Rough figures, taken from calculations and perturbed at random.

Next is F on O's site in cubic Y2O3 (Ia-3), where approximate hybrid DFT (HSE06) puts the metastable transition level below conduction band (0/-1) at about 0.76 eV.
Question: For cubic PbSe(111) on orthorhombic Ag₃AsS₄(010), what is the conduction offset (film less substrate) in approximate r2SCAN+rVV10 with HSE06 band edges? Answer: about -0.29 eV.
The segregation energy (from the interior of In0.5Ga0.5As) that approximate DFT (r2SCAN) assigns to interstitial F at the In₀.₅Al₀.₅As/In₀.₅Ga₀.₅As(001) interface (impurity sheet density 1.44×10¹⁴ cm⁻²) is about -0.6 eV.
For In₀.₉₃₇₅Ga₀.₀₆₂₅As₀.₉₃₇₅Sb₀.₀₆₂₅/AlAs₀.₂₅Sb₀.₇₅, (001) orientation, at the in-plane lattice constant of GaSb, the hole barrier from the first layer into the second expected from approximate HSE06 with spin–orbit coupling is about 0.1 eV.
According to approximate hybrid DFT (HSE06), the metastable transition level below conduction band (-4/-5) for W on Hf's site next to interstitial H in HfZrO4 (Pc, an ordered alloy) (remark: some electrons of W_Hf–H_i(-5) may be the host's own; W_Hf–H_i(-5) may not be converged; the host may rearrange around W_Hf–H_i(-5)) equals about 0.7 eV.
For ZnS₀.₈₇₅Te₀.₁₂₅/Zn₀.₈₁₂₅Cd₀.₁₈₇₅S, (001) orientation, at the in-plane lattice constant of Zn₀.₈₁₂₅Cd₀.₁₈₇₅S, the hole barrier from the first layer into the second expected from approximate HSE06 with spin–orbit coupling is about 0.68 eV.
Approximate hybrid DFT (HSE06) predicts the binding energy (positive if they attract) (between neutral defects) for Sn on a lattice site paired with Al on a lattice site in silicon (remark: Al_Si–Sn_Si(0) may not be converged) to be about 0.49 eV.
For Mn substituting for Al or Ga at the Al₀.₂₅Ga₀.₇₅As/GaAs(001) interface (impurity sheet density 1.56×10¹⁴ cm⁻²), the segregation energy (from the interior of GaAs) at the approximate DFT (r2SCAN) level of theory is 0.0 eV.
The approximate HSE06 with spin–orbit coupling value of the electron barrier from the first layer into the second for InAs/AlP₀.₁₂₅Sb₀.₈₇₅, (110) orientation, at the in-plane lattice constant of InAs is about 1.34 eV.
For substitutional Be on Ge or Si sites at the Si₀.₅Ge₀.₅/Si(111) interface (impurity sheet density 1.95×10¹⁴ cm⁻²) (remark: the alloy is an ordered stand-in), the approximate DFT (r2SCAN) energy relative to the main interface site (in place of Si, in the interior of Si0.5Ge0.5) is about 0.0 eV.
For a system consisting of Si on N's site in β-Si3N4 (P63/m), the approximate hybrid DFT (HSE06) transition level below conduction band (+2/+1) is about 5.72 eV.
At the approximate hybrid DFT (HSE06) level, the segregation energy (from the interior of In0.5Al0.5As) for Cd replacing Al, Ga or In at the interface of In₀.₅Al₀.₅As grown on (001) In₀.₅Ga₀.₅As (impurity sheet density 1.44×10¹⁴ cm⁻²) is about -0.17 eV.
The value we adopt for the approximate hybrid DFT (HSE06) transition level below conduction band (0/-2) of a zinc divacancy in zinc telluride (remark: the host may rearrange around v_Zn–v_Zn(0); v_Zn–v_Zn can rearrange into a lower defect) is 1.75 eV.
For the work of separation of tetragonal MnAl(001) on cubic CdS(100) (remark: this method failed a lab check: work of separation), approximate r2SCAN+rVV10 yields 2.20 J/m².
